Estimates, from a fitted model

Table. ML-estimated energy of formation [eV/atom].
Sr0.05La0.95H2.9 [Fm-3m] = -0.61
HfPd₂ = -0.8
BaCo₂Si₃O₁₀ = -2.7
Mg(AlF₄)₂ = -3.9
YMn₆Ni₄Au = -0.24
CeBe₃Pt₂F₁₇ = -2.7
Cr₃Mn₂ = -0.04
Ti₅Ce₃ = -0.04
YPr₂ = -0.07
Rb₉SnSbTe₆Se₂ = -1.0
Cu(AgO)₂ = -0.41
NiAu₂ = 0.03
MnH₂SeO₅ = -1.2
AuB = 0.19
SrCa₅Cr₄Ru₂O₂₂ = -2.3
WO₂F₂ = -2.4
Nb₂O = -1.4
SrLiPF₈ = -3.4
Te₃Ru [No. 221] = -0.31
TbGaTeO₆ = -2.3
V₃Co₂ = -0.15
Te₀.₉₇Mo₀.₀₃B₂ = -0.05
MgH₈O₄F₂ = -1.6
Mo₆O [No. 166] = -0.28